Rough figures, taken from calculations and perturbed at random.

In this work, the E_b for S_{O}^+2 + Cu_{i}^+2 -> (S_{O}–Cu_{i})^+4 (isolated defects minus complex) for the copper-sulfur pair (Cu_{i}–S_{O}) in monoclinic hafnium(IV) oxide (P21/c) (remark: a level of S_O–Cu_i may be missing) at the approximate r²SCAN level is about -0.7 eV.
As for the silicon-platinum pair (Si_{i}–Pt_{Si}) in elemental silicon (remark: Pt_Si–Si_i(+1) has rearranged away from the named sites), the E_b for E_F at the VBM (isolated defects minus complex) with approximate HSE06 comes out at about 1.7 eV.
Approximate r²SCAN | the zinc-hafnium pair (ZnAl–HfAl) in alpha-aluminum(III) oxide | E_b for Hf_{Al}^+1 + Zn_{Al}^+1 -> (Hf_{Al}–Zn_{Al})^+2 (isolated defects minus complex) | -0.27 eV
With exchange and correlation described by approximate PBE0, the E_b for V_{Ge}^-1 + H_{i}^+1 -> (V_{Ge}–H_{i})^0 (isolated defects minus complex) for the hydrogen-vacancy pair (H_{i}–V_{Ge}) in hexagonal germanium(IV) oxide (remark: v_Ge–H_i can rearrange into a lower defect; v_Ge can rearrange into a lower defect) is about 2.92 eV.
For the zinc-bismuth pair (ZnSi–BiSi) in elemental silicon, the E_b for E_F at the VBM (isolated defects minus complex) at the approximate HSE06 level of theory is 0.6 eV.
Our approximate HSE06 estimate of the E_b for E_F at midgap (isolated defects minus complex) for Mg on Ga's site next to Mn on Ga's site in wurtzite GaN (P63mc) is about -0.2 eV.
Applied to the magnesium-aluminum pair (MgSi–AlSi) in 4H-carborundum, approximate HSE06 gives the E_b for E_F at the VBM (isolated defects minus complex) as 0.45 eV.
Here the E_b for V_{O}^+2 + V_{Ti}^-1 -> (V_{O}–V_{Ti})^+1 (isolated defects minus complex) for a vacancy of O next to a vacancy of Ti in rutile TiO2 (P42/mnm) (remark: sensitive to the host's soft mode; the host may rearrange around v_O–v_Ti(+1); the host may rearrange around v_Ti(-1)) is given by approximate HSE06 as 1.08 eV.
Entry for the lutetium-fluorine pair (LuHf–FO) in monoclinic hafnium(IV) oxide (P21/c): approximate HSE06 E_b for Fermi level at the host's own trapped hole's level (isolated defects minus complex) = 0.0 eV.
Note that the approximate HSE06 E_b for E_F at the CBM (isolated defects minus complex) for Si on Ga's site next to interstitial H in InGaZnO4 (P2/m, an ordered alloy) is about -0.29 eV.
The approximate HSE06 result for the E_b for E_F at midgap (isolated defects minus complex) of the vacancy-tin pair (VZn–SnZn) in zinc monoxide is 2.20 eV.
Checked the approximate HSE06 E_b for N_{O}^-1 + Si_{Hf}^-1 -> (N_{O}–Si_{Hf})^-2 (isolated defects minus complex) for the silicon-nitrogen pair (SiHf–NO) in m-hafnium(IV) oxide (remark: some electrons of N_O–Si_Hf(-2) may be the host's own) and got about -0.25 eV.
Question: For the chlorine-carbon pair (ClO–CO) in sapphire (aluminum(III) oxide) (remark: C_O–Cl_O(-1) has rearranged away from the named sites), what is the E_b for C_{O}^-2 + Cl_{O}^+1 -> (C_{O}–Cl_{O})^-1 (isolated defects minus complex) in approximate PBE0? Answer: 1.93 eV.
For reference, the approximate PBE0 E_b for V_{O}^0 + H_{i}^-1 -> (V_{O}–H_{i})^-1 (isolated defects minus complex) for the hydrogen-vacancy pair (H_{i}–V_{O}) in polar orthorhombic hafnium(IV) oxide (Pca21) is about 0.6 eV.
In this work, the E_b for Ga_{Zr}^-1 + N_{O}^+5 -> (Ga_{Zr}–N_{O})^+4 (isolated defects minus complex) for Ga on Zr's site next to N on O's site in monoclinic ZrO2 (P21/c) at the approximate HSE06 level is 2.5 eV.
For the phosphorus-beryllium pair (PSi–BeSi) in 4H-carborundum, the approximate HSE06 E_b for Be_{Si}^-1 + P_{Si}^+1 -> (Be_{Si}–P_{Si})^0 (isolated defects minus complex) is about 0.7 eV.
